Learned estimates of DFT results for possibly hypothetical materials.

[ML-r2SCAN shifted to the HSE06 gap] Ca2O8Pt3 [R-3m]: ideal solar cell efficiency for a 0.5 μm thick absorber with direct absorption only = 2.0 %
[ML-r2SCAN+rVV10 shifted to the HSE06 gap] Dy(HSO3)(SO3) [Pca21]: ideal solar cell efficiency for a 0.5 μm thick absorber with direct absorption only = 0.0 %
[ML-r2SCAN+rVV10 shifted to the HSE06 gap] AcK5Rh4Se16SiU2 [I-42m]: ideal solar cell efficiency for a 0.5 μm thick absorber with direct absorption only = 25.9 %
[ML-r2SCAN shifted to the HSE06 gap] F24K16Rb3Sb [P-1]: ideal solar cell efficiency for a 0.5 μm thick absorber with direct absorption only = 0.1 %
[ML-r2SCAN+U shifted to the HSE06 gap] BiGe2O6Sc [R3]: ideal solar cell efficiency for a 0.5 μm thick absorber with direct absorption only = 0.3 %
[ML-r2SCAN+U shifted to the HSE06 gap] BiO6SnY2 [P1]: ideal solar cell efficiency for a 0.5 μm thick absorber with direct absorption only = 11.7 %
[ML-r2SCAN+rVV10 shifted to the HSE06 gap] Br6CdCsY [P-31c]: ideal solar cell efficiency for a 0.5 μm thick absorber with direct absorption only = 0.0 %
[ML-r2SCAN+rVV10 shifted to the HSE06 gap] CeCs4La3Se8 [R-3m]: ideal solar cell efficiency for a 0.5 μm thick absorber with direct absorption only = 1.2 %
[ML-r2SCAN shifted to the HSE06 gap] Lu2O5Sr2 [C2/m]: ideal solar cell efficiency for a 0.5 μm thick absorber with direct absorption only = 0.0 %
[ML-r2SCAN+rVV10 shifted to the HSE06 gap] C6H10Cu4Cl4N8Sn2 [P-1]: ideal solar cell efficiency for a 0.5 μm thick absorber with direct absorption only = 6.6 %
[ML-r2SCAN shifted to the HSE06 gap] Sm2Si2O7 [Fd-3m]: ideal solar cell efficiency for a 0.5 μm thick absorber with direct absorption only = 0.0 %
[ML-r2SCAN shifted to the HSE06 gap] Ca3O2(SO4) [P-1]: ideal solar cell efficiency for a 0.5 μm thick absorber with direct absorption only = 0.0 %